ML-r²SCAN with HSE06 band edges predicts that ZrC deposited on InAlP2(001) (remark: this method failed a lab check) has a φBn of 0.87 eV.